Surrogate-model predictions

tetragonal Ir₃Si(110)/cubic CoGa(110) junction
functional: ML-predicted r²SCAN+rVV10
interface separation energy: 4.44 J m⁻²

tetragonal K₂HgO₂(001)/hexagonal GaN(112̄0) junction
functional: ML-predicted r²SCAN+rVV10
interface separation energy: 0.76 J m⁻²

hexagonal NbSi₂(101̄0)/AuCu3-type TmIn₃(110) junction
functional: ML-predicted r²SCAN+rVV10
interface separation energy: 2.65 J m⁻²

orthorhombic YF₃(101)/rhombohedral Bi₂Te₃(0001) junction
functional: ML-predicted r²SCAN+rVV10
interface separation energy: 0.22 J m⁻²